Surrogate-model predictions

{"compound": "monoclinic HfO2", "system": "B at a Hf site next to a La_Hf substitution", "method": "ML-predicted HSE06", "remark": "shallow levels aren't counted", "energy of the -1/-2 transition above the valence band top [eV]": 1.59}
{"compound": "wurtzite AlN", "system": "S_N-Mn_i complex", "method": "estimated HSE06", "remark": "shallow levels aren't counted", "+1/0 level, VBM-referenced [eV]": 4.77}
{"compound": "3C-SiC", "system": "one Cu atom in an interstitial position paired with one H atom in an interstitial position at nearest-neighbour distance", "method": "surrogate HSE06", "binding energy in the neutral charge state [eV]": 2.11}
{"compound": "α-GaN", "system": "Na substituting for Ga immediately neighbouring the Be_i defect", "method": "estimated HSE06", "pair binding energy at total charge 0 [eV]": 3.04}
{"compound": "Al2O3", "space_group": "C2/m", "system": "diffusing Ag interstitials carrying total charge 0, θ-phase", "method": "ML-predicted HSE06", "migration enthalpy [eV]": 0.2}
{"compound": "m-ZrO2", "system": "Te_O-H_i complex", "method": "ML-predicted HSE06", "energy gain upon Te_O(0) + H_i(-1) → Te_O–H_i(-1) [eV]": 0.47}
{"compound": "Hf0.5Zr0.5O2 in hafnia's polar orthorhombic form, with Hf and Zr in alternate (001) planes", "system": "Zn on the Hf site beside Ag at a Zr site", "method": "estimated HSE06", "binding energy when E_F lies at the host's own trapped hole's level [eV]": 0.68}
{"compound": "zinc-blende GaAs", "system": "B on Ga's site next to Ta on Ga's site", "method": "surrogate HSE06", "neutral-state association energy [eV]": 0.09}
{"compound": "HfSiO4", "space_group": "I41/amd", "system": "P on Si's site next to interstitial vanadium (V, which isn't a vacancy)", "method": "ML-estimated HSE", "binding energy for (P_Si-vanadium_i)^{-} formed from P_Si^{-} + vanadium_i^{0} (energy cost of separating the pair) [eV]": 1.68}
{"compound": "α-quartz SiO2", "space_group": "P3221", "system": "Sc on Si's site next to interstitial Cr", "method": "ML-HSE06", "binding energy (positive if they attract) (between neutral defects) [eV]": 5.01}
{"compound": "CaF2", "space_group": "Fm-3m", "system": "substitutional Te on the F site paired with one H atom in an interstitial position at nearest-neighbour distance", "method": "ML-estimated HSE06", "binding energy of the pair in charge state +2 [eV]": 0.52}
{"compound": "rutile GeO2", "space_group": "P42/mnm", "system": "one As atom in place of a host Ge atom and a single S atom replacing O side by side", "method": "ML-estimated HSE06", "binding energy (Fermi level at the conduction band's bottom) [eV]": 0.54}
{"compound": "BN", "space_group": "F-43m", "system": "Cl_N-V_N complex", "method": "ML-predicted HSE06", "remark": "shallow levels aren't counted", "ε(+1/-1) − E_V [eV]": 5.24}
{"compound": "Si", "system": "pair made of a Ni interstitial and a vanadium interstitial", "method": "ML-HSE06", "remark": "shallow levels aren't counted", "transition level above valence band (+2/+1) [eV]": 0.29}
{"compound": "zinc-blende ZnSe", "system": "nearest-neighbour pair of one B atom in place of a host Zn atom and a vacant Zn site", "method": "ML-estimated HSE06", "remark": "shallow levels aren't counted", "0/-1 thermodynamic level (from VBM) [eV]": 0.4}
{"compound": "rhombohedral LaAlO3", "space_group": "R-3c", "system": "Ti_Al substitutional defect and a single N atom replacing O side by side", "method": "ML-predicted HSE06", "remark": "shallow levels aren't counted", "0/-1 level relative to the VBM [eV]": 4.43}
{"compound": "rhombohedral LiTaO3", "system": "Ge interstitial carrying total charge +4", "method": "ML-estimated HSE06", "migration barrier [eV]": 2.49}
{"compound": "fluorite-type NiSi2", "system": "N_Ni–V_Ni pair", "method": "ML-r2SCAN", "kinetic barrier to long-range diffusion [eV]": 2.78}
{"compound": "fluorite CeO2", "system": "Zn on the Ce sublattice with a single Cu interstitial as its nearest neighbour", "method": "estimated HSE06", "remark": "shallow levels aren't counted", "energy of the +3/+2 transition below the conduction band bottom [eV]": 3.15}
{"compound": "zinc-blende GaSb", "space_group": "F-43m", "system": "nearest-neighbor pair of a V_Sb vacancy and niobium substituting for gallium", "method": "surrogate HSE06", "charge-neutral pair binding energy [eV]": 0.56}
{"compound": "ZnTe", "space_group": "F-43m", "system": "Na at a Zn site paired with an extra, interstitial C atom", "method": "surrogate HSE06", "binding energy evaluated at mid-gap [eV]": 0.41}
{"compound": "orthorhombic YF3", "system": "+4 state of Zr in interstitial configuration", "method": "estimated r2SCAN", "migration barrier [eV]": 2.29}
{"compound": "Rh", "space_group": "Fm-3m", "system": "Re on Rh moving with a neighbouring V_Rh, fcc", "method": "ML-predicted r2SCAN", "migration energy [eV]": 2}
{"compound": "CdTe", "space_group": "F-43m", "system": "Cd-site Nb with an adjacent Cd vacancy with charge +1, zinc-blende", "method": "surrogate r2SCAN", "long-range migration barrier [eV]": 1.5}
{"compound": "β-Si3N4", "space_group": "P63/m", "system": "one Sb atom in place of a host Si atom with the Li_i defect as its nearest neighbour", "method": "estimated HSE06", "remark": "shallow levels aren't counted", "transition level above valence band (+2/0) [eV]": 2.66}
{"compound": "A-La2O3", "system": "nearest-neighbour configuration of an extra Be atom between lattice sites and C on the O sublattice", "method": "ML-estimated HSE06", "energy lowering upon pairing, C_O(+6) + Be_i(+2) → C_O–Be_i(+8) [eV]": -1.44}
{"compound": "cubic In2O3", "system": "Lu replacing an In atom beside substitutional Al on the In sublattice", "method": "estimated HSE06", "remark": "shallow levels aren't counted", "thermodynamic charge transition level (+1/0) from the valence band [eV]": 0.51}
{"compound": "rock-salt MgO", "system": "Cu interstitial carrying total charge +2", "method": "ML-r2SCAN", "diffusion barrier [eV]": 0.66}
{"compound": "2H-WS2", "space_group": "P63/mmc", "system": "one B atom in place of a host W atom in the first coordination shell of a single Te atom replacing S", "method": "ML-estimated HSE06", "remark": "shallow levels aren't counted", "transition level above valence band (-1/-2) [eV]": 0.74}
{"compound": "2H-MoS2", "system": "C occupying one Mo site next to O substituting for S", "method": "surrogate HSE06", "remark": "shallow levels aren't counted", "0/-1 level relative to the VBM [eV]": 0.46}
{"compound": "β-Ga2O3", "space_group": "C2/m", "system": "Mn interstitial beside Cd at a Ga site", "method": "ML-HSE06", "remark": "shallow levels aren't counted", "depth of the +1/0 level below the CBM [eV]": 1.1}
{"compound": "rutile TiO2", "space_group": "P42/mnm", "system": "Li_Ti-Y_Ti complex", "method": "estimated HSE06", "remark": "shallow levels aren't counted", "transition level above valence band (0/-1) [eV]": 0.48}